crystal & symmetry & system & method & remark & EA [eV] \\
\hline
AsGeMgP(110) surface & I2₁2₁2₁ & from the bulk band edges & ML-DFT-HSE06 & - & 3.60 \\
PdSeO4 & C2/c & (110) surface, from the bulk band edges & ML-r2SCAN+U & - & 5.42 \\
ordered Mg₀.₂₅Cd₀.₇₅Se(120) surface & Pmn2₁ & from the bulk band edges & ML-DFT-HSE06 & - & 4.40 \\
CaGeSr(001) surface & Pnma & from the bulk band edges & ML-DFT-HSE06 & - & 1.66 \\
Co₅O₈(010) surface & C2/m & from the bulk band edges & ML-DFT-HSE06 & - & 4.56 \\
CdCsS₃Tm(010) surface & Cmcm & from the bulk band edges & ML-DFT-HSE06 & 4f levels left out & 0.01 \\
O₅STc(100) surface & P1̄ & from the bulk band edges & ML-r2SCAN+U & - & 5.58 \\
ClIMg₅O₁₂(111) surface & Pmmm & from the bulk band edges & ML-DFT-HSE06 & - & 3.52 \\